Ni4Co2N (Fd-3m) by ML-r2SCAN (remark: without LO-TO splitting) => highest-frequency Γ mode without LO–TO splitting 594 1/cm
LiSrLaS3 (Pnma) by ML-r2SCAN (remark: without LO-TO splitting) => highest-frequency Γ mode without LO–TO splitting 398 1/cm
RbBe2F5 (C2) by ML-r2SCAN (remark: without LO-TO splitting) => highest-frequency Γ mode without LO–TO splitting 965 1/cm
In2AlAs3 (I-4m2) by ML-r2SCAN+rVV10 (remark: without LO-TO splitting) => highest-frequency Γ mode without LO–TO splitting 355 1/cm
ZnHf2S6 (P63) by ML-r2SCAN+U (remark: without LO-TO splitting) => highest-frequency Γ mode without LO–TO splitting 438 1/cm
RbSbO3 (R-3) by ML-r2SCANh (remark: without LO-TO splitting) => highest-frequency Γ mode without LO–TO splitting 687 1/cm
PtCuF6 (P-1) by ML-r2SCAN (remark: without LO-TO splitting) => highest-frequency Γ mode without LO–TO splitting 611 1/cm
Rb2WOF6 (Cm) by ML-r2SCAN+U (remark: without LO-TO splitting) => highest-frequency Γ mode without LO–TO splitting 1022 1/cm
Ca3NdMn2Cu2O12 (P1) by ML-r2SCAN+U (remark: without LO-TO splitting) => highest-frequency Γ mode without LO–TO splitting 683 1/cm
Rb2TiAs2 (Ibam) by ML-r2SCAN+rVV10 (remark: without LO-TO splitting) => highest-frequency Γ mode without LO–TO splitting 350 1/cm
LaAlCTe (P41) by ML-r2SCAN (remark: without LO-TO splitting) => highest-frequency Γ mode without LO–TO splitting 802 1/cm
Ba3Mg5Cd3Te7Se4 (P212121) by ML-HSEsol (remark: without LO-TO splitting) => highest-frequency Γ mode without LO–TO splitting 322 1/cm
TiPoO4 (Pnna) by ML-r2SCAN (remark: without LO-TO splitting) => highest-frequency Γ mode without LO–TO splitting 804 1/cm
BaIn2GeF10 (R-3m) by ML-r2SCAN (remark: without LO-TO splitting) => highest-frequency Γ mode without LO–TO splitting 522 1/cm
AgAlCr4S8 (F-43m) by ML-r2SCAN (remark: without LO-TO splitting) => highest-frequency Γ mode without LO–TO splitting 421 1/cm
Cs2RbK3F6 (C2/m) by ML-r2SCAN (remark: without LO-TO splitting) => highest-frequency Γ mode without LO–TO splitting 278 1/cm
ZnS2O7 (P21) by ML-r2SCAN (remark: without LO-TO splitting) => highest-frequency Γ mode without LO–TO splitting 1338 1/cm
Ra2HgI6 (P21/c) by ML-r2SCAN+rVV10 (remark: without LO-TO splitting) => highest-frequency Γ mode without LO–TO splitting 135 1/cm
CoZn6 (Fm-3m) by ML-r2SCAN (remark: without LO-TO splitting) => highest-frequency Γ mode without LO–TO splitting 262 1/cm
BaB4O6F2 (P-1) by ML-r2SCAN (remark: without LO-TO splitting) => highest-frequency Γ mode without LO–TO splitting 1476 1/cm
TlInSe2 (R-3m) by ML-r2SCAN (remark: without LO-TO splitting) => highest-frequency Γ mode without LO–TO splitting 175 1/cm
Cs2Sr5Mn6P8 (Pca21) by ML-PBEsol+U (remark: without LO-TO splitting) => highest-frequency Γ mode without LO–TO splitting 321 1/cm
KIn(SeO4)2 (R-3) by ML-r2SCAN (remark: without LO-TO splitting) => highest-frequency Γ mode without LO–TO splitting 952 1/cm
YN (Fm-3m) by ML-r2SCAN (remark: without LO-TO splitting) => highest-frequency Γ mode without LO–TO splitting 214 1/cm